Learned estimates of DFT results for materials that may not exist (not simulated directly):

According to ML-DFT (r2SCAN), Cs4Ba2Mg3Ag12I2 in P21 (remark: without LO-TO splitting) has a maximum zone-center phonon frequency (no LO-TO splitting) of 245 1/cm.

According to ML-r2SCAN+rVV10, C18H32N4O4 in P-1 (remark: without LO-TO splitting) has a maximum zone-center phonon frequency (no LO-TO splitting) of 3226 1/cm.

According to ML-DFT (r2SCAN), CsNa2P11 in P21 (remark: without LO-TO splitting) has a maximum zone-center phonon frequency (no LO-TO splitting) of 491 1/cm.

At the ML-DFT (r2SCAN) level, LaY7Be8Sn4O28 in P-62m (remark: without LO-TO splitting) shows a maximum zone-center phonon frequency (no LO-TO splitting) of 963 1/cm.